Within ML-r²SCAN+rVV10, Rb2SnI2Cl2 in I4/mmm is found to have a hole effective mass of 0.26 m0.
CsRb3As4Ir2 in P-1 was studied in ML-r²SCAN+rVV10, where its hole effective mass equals 1.4 m0.
Within ML-r2SCAN, Au2Cd(SeO4)2·2H2O in P21/c is found to have a hole effective mass of 4 m0.
Within ML-r²SCAN+U, Ba7Ca7Mn8O30 in Cc is found to have a hole effective mass of 17 m0.
Na4Ta2Si8O23 in P-1 was studied in ML-r2SCAN, where its hole effective mass equals 10 m0.
Within ML-r2SCAN, CsLiGa2H8 in R-3 is found to have a hole effective mass of 2.9 m0.
ScCo5O10 in C2/m was studied in ML-r²SCAN+U, where its hole effective mass equals 4 m0.
Within ML-r²SCAN+rVV10, TeOF2 in Pca21 is found to have a hole effective mass of 2.8 m0.
Within ML-HSE06 with spin-orbit coupling where it matters, averaged at 300 K, over all directions, Zn2GeSiP4 in I-4 is found to have a direction-averaged hole mass from HSE06 of 0.5 m0.
Within ML-r²SCAN+U, Ba3TeTi2O9 in P-3m1 is found to have a hole effective mass of 1.0 m0.
Sr2OF2 in P42/mcm was studied in ML-r²SCAN+rVV10, where its hole effective mass equals 3 m0.
AgSb4AuXe4F24 in P-1 was studied in ML-r²SCAN+rVV10, where its hole effective mass equals 16 m0.
Li2Ga2SeSO2 in C2 was studied in ML-r2SCAN, where its hole effective mass equals 1.2 m0.
RbLi2MoCl8 in P-1 was studied in ML-r²SCAN+U+rVV10, where its hole effective mass equals 5 m0.
BaInP in Pm was studied in ML-r²SCAN+rVV10, where its hole effective mass equals 0.4 m0.
Within ML-HSE06 with spin-orbit coupling where it matters, averaged at 300 K, over all directions, C14H9Cu2N5S2 in P-1 is found to have a direction-averaged hole mass from HSE06 of 5 m0.
Within ML-HSE06 with spin-orbit coupling where it matters, averaged at 300 K, over all directions, Cd15In2GaAg3Se9S12 in Cc is found to have a direction-averaged hole mass from HSE06 of 1.0 m0.
KMnMo2O8 in P-1 was studied in ML-r²SCAN+U, where its hole effective mass equals 12 m0.
B13H16N4OW in P-1 was studied in ML-r²SCAN+rVV10, where its hole effective mass equals 13 m0.
Within ML-r²SCAN+rVV10, Si29H28O4 in I-4 is found to have a hole effective mass of 3 m0.
Within ML-r²SCAN+rVV10, C4H4CdCl2N6 in C2/c is found to have a hole effective mass of 6 m0.
Within ML-r²SCAN+U+rVV10, CsDyMgCl6 in Fmm2 is found to have a hole effective mass of 5 m0.
KSr(CO3)F in P-6m2 was studied in ML-r2SCAN, where its hole effective mass equals 2.3 m0.
Sr6BeZnO10 in Cm was studied in ML-r²SCAN+U, where its hole effective mass equals 4 m0.